Estimates for ideal, clean interfaces

Pt (110) on MnSb (10-11) | ML-estimated r2SCAN+rVV10 | work of separation 3.69 J/m²
FeRh (110) on LaS (100) | ML-estimated r2SCAN+rVV10 | work of separation 1.78 J/m²
PbF2 (111) on Ba2OTe (001) | ML-estimated r2SCAN+rVV10 | work of separation 0.45 J/m²
CoPt (100) on Cu3Sn (100) | ML-estimated r2SCAN+rVV10 | work of separation 3.22 J/m²
LaRh (001) on AlSb (100) | ML-estimated r2SCAN+rVV10 (remark: this method failed a lab check: work of separation) | work of separation 2.1 J/m²
I4/mcm Cr5B3(112) on I4/mmm Rb2HgO2(101) | ML-estimated r2SCAN+rVV10 (remark: this method failed a lab check: work of separation) | work of separation 1.3 J/m²
HfH2 (101) on V6Si5 (010) | ML-estimated r2SCAN+rVV10 | work of separation 3.19 J/m²
CoSi2 (111) on AlInN2 (010) [wurtzite (10-10)] | ML-estimated r2SCAN+rVV10 (remark: this method failed a lab check: work of separation) | work of separation 2.54 J/m²